Predictions of a model fitted to DFT (not simulated directly):

We ran ML-r2SCAN+rVV10 with HSE06 band edges on Vac_S in lithium hexathiohypodiphosphate (Li4P2S6) (P1, #1) (growth conditions giving the lowest defect formation energy) (remark: further charges may be stable) and found that its defect formation enthalpy with the Fermi energy at midgap is 0.78 eV.
We ran ML-r2SCAN+rVV10 with HSE06 band edges on Na_i in Na2NiO2(OH)2·4H2O (P-1, #2) (growth conditions giving the lowest defect formation energy) (remark: further charges may be stable) and found that its defect formation enthalpy with the Fermi energy at midgap is 1.33 eV.
We ran an ML model of the study of a defect (r2SCAN+rVV10, against HSE06's band edges) on Rh_P in ordered In0.5Al0.5P (I-42d, #122) (remark: further charges may be stable) and found that its formation energy of the defect with the Fermi level at mid-gap, under growth conditions that favour it is 2.66 eV.
We ran ML-r2SCAN with HSE06 band edges on Re on Mo's site in Mg2Mo3O8 (P63mc) (in the growth that favours it most) (remark: further charges may be stable) and found that its defect formation enthalpy with the Fermi energy at midgap is 0.35 eV.
When Sn_Bi in orthorhombic bismuth metasilicate (Cmc21, #36) (growth conditions giving the lowest defect formation energy) is calculated with ML-r2SCAN with HSE06 band edges (remark: further charges may be stable), the defect formation enthalpy with the Fermi energy at midgap is 1.72 eV.
When Ge_In in orthorhombic barium indate is calculated with an ML model of the study of a defect (r2SCAN, against HSE06's band edges) (remark: further charges may be stable), the formation energy of the defect with the Fermi level at mid-gap, under growth conditions that favour it is -0.02 eV.
We ran an ML model of the study of a defect (r2SCAN, against HSE06's band edges) on Zr on Ta's site in Cu3TaSe2S2 (Cmm2) (remark: further charges may be stable) and found that its formation energy of the defect with the Fermi level at mid-gap, under growth conditions that favour it is 0.48 eV.
When Al_i in Li2Sr3Mg2Bi4 (P-3m1, #164) is calculated with an ML model of the study of a defect (r2SCAN+rVV10, against HSE06's band edges) (remark: further charges may be stable), the formation energy of the defect with the Fermi level at mid-gap, under growth conditions that favour it is 2.16 eV.
When Sr_Sc in Sc2Ti2O7 (C2/m, #12) is calculated with an ML model of the study of a defect (r2SCAN, against HSE06's band edges, with one trapped carrier's self-interaction removed) (remark: further charges may be stable), the formation energy of the defect with the Fermi level at mid-gap, under growth conditions that favour it is 1.29 eV.
We ran ML-r2SCAN with HSE06 band edges on Vac_O in CaPO3 (P21/c, #14) (growth conditions giving the lowest defect formation energy) (remark: further charges may be stable) and found that its defect formation enthalpy with the Fermi energy at midgap is 1.13 eV.
We ran an ML model of the study of a defect (r2SCAN+rVV10, against HSE06's band edges, with one trapped carrier's self-interaction removed) on Cs_Cd in ordered CdTe0.5Se0.5 (P-4m2, #115) (remark: further charges may be stable) and found that its formation energy of the defect with the Fermi level at mid-gap, under growth conditions that favour it is 2.09 eV.
When S_Cl in actinium chloride (AcCl3) (P63/m, #176) (growth conditions giving the lowest defect formation energy) is calculated with ML-r2SCAN+rVV10 with HSE06 band edges (remark: further charges may be stable), the defect formation enthalpy with the Fermi energy at midgap is 0.78 eV.
When Br_Se in AlSbSe (Cm, #8) (growth conditions giving the lowest defect formation energy) is calculated with ML-r2SCAN+rVV10 with HSE06 band edges (remark: further charges may be stable), the defect formation enthalpy with the Fermi energy at midgap is 1.00 eV.
We ran ML-r2SCAN+rVV10 with HSE06 band edges on Cu on Y's site in YCu3S3 (P-31m) (in the growth that favours it most) (remark: further charges may be stable) and found that its defect formation enthalpy with the Fermi energy at midgap is 0.22 eV.
When Cl_O in ceria (CeO2) (Fm-3m, #225) (growth conditions giving the lowest defect formation energy) is calculated with ML-r2SCAN with HSE06 band edges (remark: further charges may be stable), the defect formation enthalpy with the Fermi energy at midgap is 1.50 eV.
We ran ML-r2SCAN+rVV10 with HSE06 band edges on C_Sb in Ba2MgAsSb (Cmc21, #36) (growth conditions giving the lowest defect formation energy) (remark: further charges may be stable) and found that its defect formation enthalpy with the Fermi energy at midgap is 3.17 eV.